Approximate values from a learned model for known or invented materials (not calculations):

When amorphous Si79Zr21 is calculated with ML-r²SCAN (remark: a learned potential made the glass), the density ρ is 4.50 g/cm³.
We ran ML-r2SCAN+rVV10 on silicon strontium yttrium oxide glass (Si₀.₅₉Sr₀.₃₂Y₀.₀₉O₁.₆₃₅) (remark: a learned potential made the glass) and found that its density ρ is 3.42 g/cm³.